Rough figures, taken from calculations and perturbed at random.

Applied to Cu replacing Ga paired with antisite Ga on the As sublattice in zinc-blende gallium(III) arsenide (remark: Cu_Ga–Ga_As can rearrange into a lower defect), approximate DFT-r2SCAN gives the acceptor ionization energy (0/−1) as 0.18 eV.
We report the approximate DFT-r2SCAN (+1/0) defect level above the top of the valence band for S on C's site next to S on C's site in C (Fd-3m) as about 2.1 eV.
Turning to C replacing B paired with C replacing B in c-boron nitride (remark: some electrons of C_B–C_B(-4) may be the host's own; C_B–C_B(-4) may not be converged), the approximate DFT-r2SCAN (0/−4) defect level above the top of the valence band amounts to about 4.94 eV.
The approximate DFT-r2SCAN functional places the (−1/−2) defect level above the top of the valence band for Li on Be's site next to Li on Be's site in wurtzite BeO (P63mc) at about 1.1 eV.
The approximate DFT-HSE06 number for the (+1/0) defect level above the top of the valence band of F replacing O paired with Sc replacing Hf in monoclinic hafnia is about -0.08 eV.
The approximate PBE0 (+1/0) defect level above the top of the valence band for Fe replacing Al in wurtzite aluminum nitride is about 1.1 eV.
For the (0/−2) defect level above the top of the valence band of B replacing Si paired with a vacant N site in beta-silicon nitride (remark: B_Si–v_N(-2) has rearranged away from the named sites), approximate DFT-HSE06 yields about 5.01 eV.
